{"formula": "K6BeAs2Se", "sg": "R-3m", "case": "neutral Se vacancy, Se-rich", "xc": "ML-r2SCAN+rVV10", "E_form [eV]": 4.71}
{"formula": "triclinic Nb2Ga3F17", "sg": "P1, triclinic", "case": "neutral V_Ga, Ga-rich", "xc": "ML-r2SCAN", "E_form [eV]": 1.67}
{"formula": "orthorhombic Ge2CuN", "sg": "Cmcm, orthorhombic", "case": "neutral V_N, N-rich", "xc": "ML-r2SCAN", "E_form [eV]": 1.36}
{"formula": "tetragonal Ta12Ti5Al15Te8", "sg": "P4/mmm, tetragonal", "case": "neutral V_Ta, Ta-rich", "xc": "ML-r2SCAN", "E_form [eV]": 1.62}
{"formula": "orthorhombic UO3", "sg": "Pbcn, orthorhombic", "case": "neutral V_O, O-rich", "xc": "ML-r2SCAN", "E_form [eV]": 3.43}
{"formula": "BaPt2B2", "sg": "I4/mmm", "case": "neutral Pt vacancy, Pt-rich", "xc": "ML-r2SCAN", "E_form [eV]": 2.66}
{"formula": "orthorhombic SnGe", "sg": "Pnma, orthorhombic", "case": "neutral V_Sn, Sn-rich", "xc": "ML-r2SCAN", "E_form [eV]": 1.89}
{"formula": "YGa3O6", "sg": "P42/nmc", "case": "neutral Y vacancy, Y-rich", "xc": "ML-r2SCAN", "E_form [eV]": 14.56}
{"formula": "orthorhombic ThGa4", "sg": "Imma, orthorhombic", "case": "neutral V_Th, Th-rich", "xc": "ML-r2SCAN", "E_form [eV]": 2.90}
{"formula": "monoclinic Fe6Ge5", "sg": "C2/m, monoclinic", "case": "neutral V_Ge, Ge-rich", "xc": "ML-r2SCAN", "E_form [eV]": 0.93}
{"formula": "GaI2", "sg": "R3c", "case": "neutral I vacancy, I-rich", "xc": "ML-r2SCAN", "E_form [eV]": 1.86}
{"formula": "monoclinic Ce11Co2Ag2Ir2O32", "sg": "P2/m, monoclinic", "case": "neutral V_Ir, Ir-rich", "xc": "ML-r2SCAN+U", "E_form [eV]": 6.66}
{"formula": "trigonal Li4C4Bi", "sg": "P-3m1, trigonal", "case": "neutral V_Bi, Bi-rich", "xc": "ML-r2SCAN", "E_form [eV]": 1.13}
{"formula": "cubic Lu15Co16Rh17", "sg": "F-43m, cubic", "case": "neutral V_Rh, Rh-rich", "xc": "ML-r2SCAN", "E_form [eV]": 0.59}
{"formula": "tetragonal Mg4HgS5", "sg": "I-4, tetragonal", "case": "neutral V_S, S-rich", "xc": "ML-r2SCAN+rVV10", "E_form [eV]": 2.82}
{"formula": "orthorhombic BaSm2Te4", "sg": "Pnma, orthorhombic", "case": "neutral V_Te, Te-rich", "xc": "ML-r2SCAN", "E_form [eV]": 3.68}